# Machine-learning estimates for known or invented materials (not first-principles results)

At the ML-r2SCAN level, NdScCr2B8 (Amm2) (remark: 4f levels left out) shows a predicted E_gap of 0.00 eV.

According to ML-r²SCAN+rVV10, RbCdThPSe2 (Cmcm) has a predicted E_gap of 1.83 eV.